{"formula": "LuHf2O5I", "sg": "P1", "case": "neutral Lu monovacancy, lutetium-rich environment", "xc": "ML-DFT-r2SCAN", "formation energy [eV]": 11.66}
{"formula": "cubic antiperovskite Mg3SbN", "case": "neutral N monovacancy, nitrogen-rich environment", "xc": "ML-r2SCAN+rVV10", "formation energy [eV]": 3.67}
{"formula": "KSbTeO6", "sg": "Imma", "case": "neutral O monovacancy, oxygen-rich environment", "xc": "ML-DFT-HSE06", "formation energy [eV]": 2.36}
{"formula": "Hf4SnO10", "sg": "P-1", "case": "neutral O monovacancy, oxygen-rich environment", "xc": "ML-DFT-r2SCAN", "formation energy [eV]": 4.54}